Ge₂Ir₄O₃ (R3̄m) | ML-r²SCAN | formation energy: -0.5 eV/atom
Sr₁₁Mg₂Ge₁₀ (C2/m), paired Mg-on-Sr and Sr-on-Mg antisites, charge: 0 | ML-r²SCAN | energy to exchange two nearby atoms: 1.1 eV
CaZrTeO6 (P-31c) | ML-HSE06 | electronic permittivity: 3.4
P4/mmm TiAlN₂(001) [rock salt (100)]/Fm3̄m BaTe(100) Schottky contact | ML-r2SCAN+rVV10 with HSE06 band edges (remark: this method failed a lab check) | electron barrier: 0.0 eV
Ba–Se glass (35 at.% Ba and 65 at.% Se) | ML-r2SCAN+rVV10 (remark: a learned potential made the glass) | density: 5.0 g/cm³
Na₂Ni₃O₅ (P1̄), neutral V_O, O-rich conditions | ML-r2SCAN+U | formation energy: 2.0 eV
MnSb electrode on a-HfO₂ | ML-r²SCAN (remark: a learned potential made the glass; this method failed a lab check) | effective work function: 4.7 eV
Cu2ZnSiTe4 (Pmn21), temperature: 300 | ML-r2SCAN+rVV10 | mean lattice thermal conductivity with one isotope of each element at 300 K by the Boltzmann equation in r2SCAN: 8 W/(m K)
YAu₂S₄ (Imma) | ML-HSE06 with spin-orbit coupling | predicted band gap: 0.0 eV
Ta₂Ni₉Rh (P4/mmm), paired Ni-on-Rh and Rh-on-Ni antisites, charge: 0 | ML-r²SCAN | energy to exchange two nearby atoms: -0.3 eV
PtAl₆Ge₂ (P6̄2m) | ML-r²SCAN | predicted band gap: 0.0 eV
Ge/InP interface (substrate: Si₀.₅Ge₀.₅(001)) | ML-HSE06 + spin-orbit coupling (remark: this method failed a lab check) | hole barrier from the first layer into the second: 0.8 eV